Estimates from a network trained on simulations for known or invented materials (not calculations):

tetragonal AlInAs2(100) [zincblende (110)]/rhombohedral LaCuO2(01-12) was studied in ML-r2SCAN+rVV10 with HSE06 band edges, where its valence offset (film less substrate) equals 1.61 eV. Sr2Cu3 in P-3m1, no. 164 was studied in ML-r2SCAN+rVV10, where its plasma frequency equals 4.30 eV. Within ML-r2SCAN, PaMn2Ge4Se10 in P-3m1 is found to have an estimated band gap of 0.00 eV. Vacancy-mediated selenium self-diffusion in V2SiSe4 in Pnma, no. 62 (ion charge: -2, path: the easiest) was studied in ML-r2SCAN+rVV10 on a learned potential's paths, where its migration barrier equals 1.12 eV. Within ML-r2SCAN+U, Mn4B6O12Te in I-43m, no. 217 is found to have a hole mass of 11.2 m_e. Hf4MoP5 in I4/m, no. 87 was studied in ML-r2SCAN, where its shear modulus equals 85 GPa. A (010) slab of La4Pt9Bi24 in C2/m, no. 12 was studied in ML-PBEsol, where its surface energy equals 0.63 J/m2. Ga22S22Se56 glass was studied in ML-r2SCAN+D3 (remark: a learned potential made the glass), where its formation energy equals -0.26 eV/atom. The (10-2) surface of CuZr2O2(VO4)2 in P21/c (from the bulk band edges) was studied in ML-HSE06, where its ionization energy equals 8.36 eV. SrZnMoF7 in P2_1/c, no. 14 was studied in ML-r2SCAN0, where its electronic permittivity equals 2.24. Li3FeIr5Au in Cm, no. 8 was studied in ML-PBEsol, where its bulk modulus equals 190 GPa. Within ML-r2SCAN+rVV10, the Sb(0001)–ζ-Fe2N-type V2C(111) interface (remark: this method failed a lab check) is found to have a work of separation of 1.96 J/m². bilayer Sb2SeS2 was studied in ML-r2SCAN+rVV10 (remark: this method failed a lab check), where its work of separation equals 0.287 J/m². γ-Fe2WO6 was studied in ML-r2SCAN+U (remark: without LO-TO splitting), where its highest zone-center phonon frequency equals 860 cm-1. Within ML-r2SCAN, KBO2 in P2_1, no. 4 is found to have a mean electron effective mass of 0.59 m_e. cubic ZnS(110)/tetragonal ZnF2(110) was studied in ML-r2SCAN+rVV10 with HSE06 band edges, where its valence offset (film less substrate) equals 3.23 eV. Within ML-r2SCAN, amorphous Sn52Zn37Co8Hf3 oxide (remark: a learned potential made the glass) is found to have a static dielectric constant of 14.8. LiGa3GeSb2 in Imm2 was studied in ML-GW (G0W0 from r2SCAN), where its estimated band gap equals 0.71 eV. Within ML-PBEsol, a (100) slab of Mg4In7Bi in C2/m, no. 12 is found to have a surface energy of 0.48 J/m2. Within ML-r2SCAN+rVV10, the Cu(111)–berlinite-type GaPO4(01−12) interface (remark: this method failed a lab check) is found to have a work of separation of 0.87 J/m². Cu on Be's site in Li2BeSi in P-43m was studied in ML-HSE06 (remark: further charges may be stable), where its transition level above valence band (0/-1) equals 0.02 eV. the Nb(110)–scheelite-type CaWO4(001) interface was studied in ML-r2SCAN+rVV10 with HSE06 band edges, where its electron barrier equals 1.14 eV. Within ML-r2SCAN, V2RhCa6 in Fmmm is found to have a plasma frequency of 2.19 eV. amorphous Sr50B18H25Ca7 at 2.369 g/cm³ was studied in ML-r2SCAN+rVV10 (remark: a learned potential made the glass), where its formation energy equals -0.23 eV/atom. Within ML-HSE06 + spin-orbit coupling, the AlSb0.375As0.625/In0.1875Al0.6875Ga0.125As heterojunction (substrate: In0.25Al0.75Sb(001)) (remark: this method failed a lab check) is found to have a hole barrier from the first layer into the second of 0.09 eV. Within ML-r2SCAN+rVV10, a rhombohedral NaRhO2(0001)/tetragonal CuAl2(101) stack (remark: this method failed a lab check) is found to have a work of separation of 0.90 J/m². Oxygen replacing selenium (OSe) in BiInSe3 in R3m, no. 160 was studied in ML-r2SCAN+rVV10 with HSE06 band edges (remark: further charges may be stable), where its transition level above valence band (0/-1) equals 1.44 eV. V and Y on each other's sites in BaYV2O5 in P4/nmm (charge: 0) was studied in ML-r2SCAN+U, where its energy to exchange two nearby atoms equals 3.46 eV. Fr5Ga6Br in C2/m, no. 12 was studied in ML-r2SCAN+rVV10, where its mean electron effective mass equals 0.41 m_e. Sb2Te2S in P4_1, no. 76 was studied in ML-r2SCAN+rVV10 (remark: without LO-TO splitting), where its highest zone-center phonon frequency equals 257 cm-1. monolayer WSSe (Se side down) on VN(100) was studied in ML-r2SCAN+rVV10 with HSE06 band edges (remark: this method failed a lab check), where its electron barrier equals 0.57 eV. Within ML-HSE06 + spin-orbit coupling, the Cd0.5625Zn0.4375Se/Hg0.375Zn0.625S0.3125Te0.6875 heterojunction (substrate: GaAs0.5P0.5(110)) (remark: this method failed a lab check) is found to have an electron barrier from the first layer into the second of -0.06 eV.